Learned estimates of DFT results for known or invented materials (not first-principles results)

With ML-r2SCAN+rVV10, we obtain for BiGaO3 (space group R-3, rhombohedral) a cv at 298 K of 0.301 J/g·K.
Calculations on cesium hexachloroselenate(IV) (space group Fm-3m, cubic) with ML-r2SCAN+rVV10 yield a cv at 298 K of 0.388 J/g·K.
Calculations on Er(OH)2Cl (space group P2_1/m, monoclinic) with ML-r2SCAN+rVV10 yield a cv at 298 K of 0.416 J/g·K.
Calculations on Mn3V3GaMo12 (space group Pm) with ML-r2SCAN meta-GGA yield a cv at 298 K of 0.283 J/g·K.